Machine-learning estimates, not calculations

Formula & Space group & System & Theory & Migration barrier [eV] \\
\hline
hexagonal SiC (silicon carbide) & P6$_{3}$mc, hexagonal & diffusion of the $\mathrm{Bi_{Si}}$-$\mathrm{V_{Si}}$ complex, 4H, q=-1 & estimated r2SCAN meta-GGA & 4.14 \\
Mo & Im-3m & La migration by the vacancy mechanism, bcc, on Mo's site, paired with a vacancy of Mo & ML-predicted r2SCAN meta-GGA & 1.77 \\
tetragonal HfSiO$_{4}$ (hafnium silicate) & I4$_{1}$/amd, tetragonal & diffusion of the $\mathrm{As_{O}}$-$\mathrm{V_{O}}$ complex, zircon-type, q=+3 & ML-HSE06 hybrid DFT & 2.69 \\
hexagonal BN (boron nitride) & P6$_{3}$/mmc, hexagonal & Au diffusing interstitially, hexagonal, q=0 & surrogate HSE06 hybrid DFT & 0.24 \\
cubic ZnS (zinc sulphide) & F-43m, cubic & As diffusing interstitially, zinc-blende, q=0 & ML-predicted r2SCAN meta-GGA & 0.7 \\
Sc2O3 & Ia-3 & Zr migration by the interstitial mechanism, bixbyite, charge +4 & surrogate r2SCAN meta-GGA & 2.37 \\
ZnTe & F-43m & Be migration by the interstitial mechanism, zinc-blende, charge +2 & ML-predicted r2SCAN meta-GGA & 0.51 \\
BeO & P63mc & Se migration by the vacancy mechanism, wurtzite, on O's site, paired with a vacancy of O, charge 0 & ML-estimated HSE06 hybrid DFT & 5 \\
cubic C (carbon) & Fd-3m, cubic & Ga diffusing interstitially, diamond-cubic, q=-1 & ML-r2SCAN meta-GGA & 4.3 \\
InGaAs2 & P-4m2 & Se migration by the interstitial mechanism, ordered zinc-blende, charge +2 & estimated r2SCAN meta-GGA & 0.91 \\
Ge & Fd-3m & Au migration by the interstitial mechanism, diamond-cubic, charge -1 & ML-estimated r2SCAN meta-GGA & 0.53 \\
Al2O3 & C2/m & Cu migration by the interstitial mechanism, θ-phase, charge +2 & estimated HSE06 hybrid DFT & 0.34 \\
hexagonal AlN (aluminum nitride) & P6$_{3}$mc, hexagonal & Mn diffusing interstitially, wurtzite, q=+2 & estimated r2SCAN meta-GGA & 2.07 \\
tetragonal SrTiO$_{3}$ (STO) & I4/mcm, tetragonal & N diffusing interstitially, tetragonal, q=-3 & ML-estimated HSE06 hybrid DFT & 1.63 \\
monoclinic HfO$_{2}$ (hafnia) & P2$_{1}$/c, monoclinic & Y diffusing interstitially, monoclinic, q=+3 & surrogate HSE06 hybrid DFT & 2.48 \\
cubic GaSb (gallium antimonide) & F-43m, cubic & Zr diffusing interstitially, zinc-blende, q=+1 & ML-estimated r2SCAN meta-GGA & 1.71 \\
tetragonal SnO (tin monoxide) & P4/nmm, tetragonal & Pd diffusing interstitially, tetragonal, q=0 & ML-estimated HSE06 hybrid DFT & 0.73 \\
LaAlO3 & R-3c & vanadium migration by the interstitial mechanism, rhombohedral, charge +2 & estimated r2SCAN meta-GGA & 2.33 \\
cubic CdTe (cadmium telluride) & F-43m, cubic & S diffusing interstitially, zinc-blende, q=0 & estimated r2SCAN meta-GGA & 0.56 \\
monoclinic Ga$_{2}$O$_{3}$ (gallium(III) oxide) & C2/m, monoclinic & Se diffusing interstitially, β-phase, q=+2 & ML-estimated r2SCAN meta-GGA & 0.64 \\
tetragonal SnO$_{2}$ (tin dioxide) & P4$_{2}$/mnm, tetragonal & diffusion of the $\mathrm{Y_{Sn}}$-$\mathrm{V_{Sn}}$ complex, rutile, q=-5 & ML-predicted r2SCAN meta-GGA & 2.82 \\
hexagonal WSe$_{2}$ (tungsten diselenide) & P6$_{3}$/mmc, hexagonal & Sb diffusing interstitially, bulk 2H, q=+1 & ML-predicted r2SCAN meta-GGA & 1.11 \\
cubic InP (indium phosphide) & F-43m, cubic & vanadium diffusing interstitially, zinc-blende, q=+2 & surrogate r2SCAN meta-GGA & 1.4 \\
SiO2 & P3221 & Br migration by the interstitial mechanism, α-quartz, charge -1 & estimated r2SCAN meta-GGA & 0.27 \\